Estimates from a network trained on simulations:

ML-r2SCAN+rVV10 run on Ca(111)/LaOBr(001) (remark: this method failed a lab check) finished: reversible work per unit area to separate the interface into two free surfaces = 0.3 J m-2
ML-r2SCAN+rVV10 run on W(110) on AlN(11−20) (wurtzite structure) (remark: this method failed a lab check) finished: reversible work per unit area to separate the interface into two free surfaces = 2.7 J m-2
ML-r2SCAN+rVV10 run on Tl(0001) on LaB6(111) (calcium hexaboride structure) (remark: this method failed a lab check) finished: reversible work per unit area to separate the interface into two free surfaces = 0.8 J m-2
ML-r2SCAN+rVV10 run on Cu(001)/HfC(001) (remark: this method failed a lab check) finished: reversible work per unit area to separate the interface into two free surfaces = 2.5 J m-2
ML-r2SCAN+rVV10 run on Na(110) on HfC(001) (rock salt structure) (remark: this method failed a lab check) finished: reversible work per unit area to separate the interface into two free surfaces = 0.9 J m-2
ML-r2SCAN+rVV10 run on CoAl(110)/Al-terminated V2AlC(0001) (remark: this method failed a lab check) finished: reversible work per unit area to separate the interface into two free surfaces = 3.7 J m-2
ML-r2SCAN+rVV10 run on V(110)/HfC(001) (remark: this method failed a lab check) finished: reversible work per unit area to separate the interface into two free surfaces = 3.6 J m-2
ML-r2SCAN+rVV10 run on V(110)/corundum-type In2O3(0001) (remark: this method failed a lab check) finished: reversible work per unit area to separate the interface into two free surfaces = 3.1 J m-2
ML-r2SCAN+rVV10 run on Sn(100)/Ta-terminated Ta2N(10−11) (remark: this method failed a lab check) finished: reversible work per unit area to separate the interface into two free surfaces = 3.3 J m-2
ML-r2SCAN+rVV10 run on Au(111)/Y2O3(110) (remark: this method failed a lab check) finished: reversible work per unit area to separate the interface into two free surfaces = 1.0 J m-2
ML-r2SCAN+rVV10 run on Cd(0001)/LaInO3(001) (remark: this method failed a lab check) finished: reversible work per unit area to separate the interface into two free surfaces = 0.8 J m-2
ML-r2SCAN+rVV10 run on Os(0001)/ZrN(001) (remark: this method failed a lab check) finished: reversible work per unit area to separate the interface into two free surfaces = 3.5 J m-2
ML-r2SCAN+rVV10 run on Al(111)/TiAl-terminated Ti3AlN(111) (remark: this method failed a lab check) finished: reversible work per unit area to separate the interface into two free surfaces = 3.5 J m-2
ML-r2SCAN+rVV10 run on TiN(001) on Ta-ended TaB2(0001) (aluminium diboride structure) (remark: this method failed a lab check) finished: reversible work per unit area to separate the interface into two free surfaces = 3.1 J m-2
ML-r2SCAN+rVV10 run on TiN(001)/NbC(001) (remark: this method failed a lab check) finished: reversible work per unit area to separate the interface into two free surfaces = 1.3 J m-2
ML-r2SCAN+rVV10 run on Re(0001)/Ti-terminated Ti2AlC(0001) (remark: this method failed a lab check) finished: reversible work per unit area to separate the interface into two free surfaces = 5.5 J m-2
ML-r2SCAN+rVV10 run on Pd(111) on Al2O3(01−12) (corundum structure) (remark: this method failed a lab check) finished: reversible work per unit area to separate the interface into two free surfaces = 1.4 J m-2
ML-r2SCAN+rVV10 run on Fe(110)/KCl(001) (remark: this method failed a lab check) finished: reversible work per unit area to separate the interface into two free surfaces = 0.4 J m-2
ML-r2SCAN+rVV10 run on Pd(111) on Ta2C(01−11) (anti-CdI2 structure) (remark: this method failed a lab check) finished: reversible work per unit area to separate the interface into two free surfaces = 4.4 J m-2
ML-r2SCAN+rVV10 run on Ir(001)/NbB(111) (remark: this method failed a lab check) finished: reversible work per unit area to separate the interface into two free surfaces = 5.6 J m-2
ML-r2SCAN+rVV10 run on Ba(110)/MoO2(−101) (remark: this method failed a lab check) finished: reversible work per unit area to separate the interface into two free surfaces = 2.0 J m-2
ML-r2SCAN+rVV10 run on CuAu(101)/LiF(110) (remark: this method failed a lab check) finished: reversible work per unit area to separate the interface into two free surfaces = 0.5 J m-2
ML-r2SCAN+rVV10 run on Cu(111)/LiCl(001) (remark: this method failed a lab check) finished: reversible work per unit area to separate the interface into two free surfaces = 0.4 J m-2
ML-r2SCAN+rVV10 run on Pt(111)/B-terminated HfB2(0001) (remark: this method failed a lab check) finished: reversible work per unit area to separate the interface into two free surfaces = 4.6 J m-2
ML-r2SCAN+rVV10 run on Ca(001)/LaScO3(010) (remark: this method failed a lab check) finished: reversible work per unit area to separate the interface into two free surfaces = 2.0 J m-2
ML-r2SCAN+rVV10 run on Re(0001)/NbN(001) (remark: this method failed a lab check) finished: reversible work per unit area to separate the interface into two free surfaces = 3.2 J m-2
ML-r2SCAN+rVV10 run on Au(111)/Ta2O5(111) (remark: this method failed a lab check) finished: reversible work per unit area to separate the interface into two free surfaces = 0.6 J m-2
ML-r2SCAN+rVV10 run on Os(0001)/NbSi2(0001) (remark: this method failed a lab check) finished: reversible work per unit area to separate the interface into two free surfaces = 5.3 J m-2
ML-r2SCAN+rVV10 run on CuZn(110) on YAlO3(010) (orthorhombic perovskite structure) (remark: this method failed a lab check) finished: reversible work per unit area to separate the interface into two free surfaces = 1.9 J m-2
ML-r2SCAN+rVV10 run on Sr(001)/RhSi(110) (remark: this method failed a lab check) finished: reversible work per unit area to separate the interface into two free surfaces = 2.1 J m-2
ML-r2SCAN+rVV10 run on Zr(0001) on MoN-ended MoN(11−20) (δ-MoN structure) (remark: this method failed a lab check) finished: reversible work per unit area to separate the interface into two free surfaces = 4.7 J m-2
ML-r2SCAN+rVV10 run on CuAu(101)/ZrN(001) (remark: this method failed a lab check) finished: reversible work per unit area to separate the interface into two free surfaces = 2.3 J m-2